# Output of a DFT surrogate (not simulated directly)

Zr5TiSi2Ni2 in P2/m, no. 10, (10-2) surface plane / ML-r2SCAN meta-GGA / specific surface energy 1.89 J/m²
amorphous Ge0.19Te0.08S0.73 / ML-r2SCAN meta-GGA (remark: a learned potential made the glass) / static dielectric constant 6.59